Rough figures, taken from calculations and perturbed at random

Within approximate HSE06, the Cl$_{\mathrm{C}}$-Si$_{\mathrm{C}}$ complex in 4H-SiC is found to have a binding energy of the complex (Cl$_{\mathrm{C}}$ (q = -1) + Si$_{\mathrm{C}}$ (q = 0) → (Cl$_{\mathrm{C}}$-Si$_{\mathrm{C}}$) (q = -1), > 0 is attractive) of 0.1 eV.
Within approximate HSE06, the N$_{\mathrm{O}}$-Y$_{\mathrm{Zr}}$ complex in m-ZrO$_{2}$ (remark: N_O–Y_Zr(+6) has rearranged away from the named sites; the host may rearrange around N_O–Y_Zr(+6); N_O–Y_Zr(+6) may not be converged; the host may rearrange around Y_Zr(+1)) is found to have a binding energy of the complex (N$_{\mathrm{O}}$ (q = +5) + Y$_{\mathrm{Zr}}$ (q = +1) → (N$_{\mathrm{O}}$-Y$_{\mathrm{Zr}}$) (q = +6), > 0 is attractive) of 0.94 eV.
The Y$_{\mathrm{Hf}}$-V$_{\mathrm{O}}$ complex in m-HfO$_{2}$ was studied in approximate HSE06 (remark: the host may rearrange around Y_Hf(+1)), where its binding energy of the complex (Fermi level at the host's own trapped hole's level, > 0 is attractive) equals 0.01 eV.
The Ag$_{\mathrm{Zn}}$-Li$_{\mathrm{i}}$ complex in wurtzite ZnO in P6$_{3}$mc, hexagonal was studied in approximate HSE06, where its binding energy of the complex (Ag$_{\mathrm{Zn}}$ (q = 0) + Li$_{\mathrm{i}}$ (q = +1) → (Ag$_{\mathrm{Zn}}$-Li$_{\mathrm{i}}$) (q = +1), > 0 is attractive) equals 0.23 eV.
The Au$_{\mathrm{Si}}$-O$_{\mathrm{i}}$ complex in diamond cubic Si in Fd$\bar{3}$m, cubic was studied in approximate HSE06, where its binding energy of the complex (Au$_{\mathrm{Si}}$ (q = -1) + O$_{\mathrm{i}}$ (q = 0) → (Au$_{\mathrm{Si}}$-O$_{\mathrm{i}}$) (q = -1), > 0 is attractive) equals 0.24 eV.
Within approximate HSE06, As on C's site next to As on C's site in C in Fd-3m is found to have a binding energy of the complex (p-type limit, E$_{F}$ = E$_{v}$, > 0 is attractive) of -3.61 eV.
The W$_{\mathrm{Hf}}$-V$_{\mathrm{O}}$ complex in ZrHfO$_{4}$ in Pc, monoclinic (an ordered alloy) was studied in approximate HSE06 (remark: some electrons of W_Hf–v_O(-4) may be the host's own; some electrons of W_Hf(-6) may be the host's own; W_Hf(-6) may not be converged; the host may rearrange around W_Hf(-6)), where its binding energy of the complex (n-type limit, E$_{F}$ = E$_{c}$, > 0 is attractive) equals 0.66 eV.
The C$_{\mathrm{Al}}$-Y$_{\mathrm{Al}}$ complex in alpha-Al$_{2}$O$_{3}$ was studied in approximate HSE06 (remark: C_Al–Y_Al(-5) can rearrange into a lower defect; C_Al–Y_Al(-5) has rearranged away from the named sites; the host may rearrange around C_Al–Y_Al(-5); C_Al–Y_Al(-5) may not be converged; the host may rearrange around C_Al(-3)), where its binding energy of the complex (C$_{\mathrm{Al}}$ (q = -3) + Y$_{\mathrm{Al}}$ (q = 0) + 2 e⁻ → (C$_{\mathrm{Al}}$-Y$_{\mathrm{Al}}$) (q = -5), > 0 is attractive) equals 4.02 eV.
Within approximate HSE06, the Mg$_{\mathrm{Ga}}$-Zn$_{\mathrm{Ga}}$ complex in wurtzite GaN in P6$_{3}$mc, hexagonal is found to have a binding energy of the complex (neutral pair from neutral constituents, > 0 is attractive) of 0.4 eV.
The Al$_{\mathrm{Si}}$-H$_{\mathrm{i}}$ complex in α-quartz SiO$_{2}$ in P3$_{2}$21, trigonal was studied in approximate HSE06, where its binding energy of the complex (Al$_{\mathrm{Si}}$ (q = 0) + H$_{\mathrm{i}}$ (q = +1) → (Al$_{\mathrm{Si}}$-H$_{\mathrm{i}}$) (q = +1), > 0 is attractive) equals 0.49 eV.
Within approximate HSE06, the F$_{\mathrm{O}}$-Y$_{\mathrm{La}}$ complex in hexagonal La$_{2}$O$_{3}$ in P$\bar{3}$m1, trigonal is found to have a binding energy of the complex (F$_{\mathrm{O}}$ (q = +1) + Y$_{\mathrm{La}}$ (q = 0) → (F$_{\mathrm{O}}$-Y$_{\mathrm{La}}$) (q = +1), > 0 is attractive) of -0.13 eV.
Within approximate HSE06, the Y$_{\mathrm{Sn}}$-H$_{\mathrm{i}}$ complex in tetragonal SnO is found to have a binding energy of the complex (Y$_{\mathrm{Sn}}$ (q = +1) + H$_{\mathrm{i}}$ (q = +1) + 2 e⁻ → (Y$_{\mathrm{Sn}}$-H$_{\mathrm{i}}$) (q = 0), > 0 is attractive) of 1.79 eV.
S on P's site next to Zn on In's site in zinc-blende InP in F-43m was studied in approximate HSE06, where its binding energy of the complex (S$_{\mathrm{P}}$ (q = +1) + Zn$_{\mathrm{In}}$ (q = -1) → (S$_{\mathrm{P}}$-Zn$_{\mathrm{In}}$) (q = 0), > 0 is attractive) equals 0.6 eV.
Within approximate HSE06, the Mg$_{\mathrm{Ti}}$-N$_{\mathrm{O}}$ complex in anatase TiO$_{2}$ is found to have a binding energy of the complex (Mg$_{\mathrm{Ti}}$ (q = -2) + N$_{\mathrm{O}}$ (q = +2) → (Mg$_{\mathrm{Ti}}$-N$_{\mathrm{O}}$) (q = 0), > 0 is attractive) of 0.81 eV.
Sb on Ge's site next to interstitial H in rutile GeO2 in P42/mnm was studied in approximate HSE06, where its binding energy of the complex (Sb$_{\mathrm{Ge}}$ (q = +1) + H$_{\mathrm{i}}$ (q = +1) → (Sb$_{\mathrm{Ge}}$-H$_{\mathrm{i}}$) (q = +2), > 0 is attractive) equals -0.67 eV.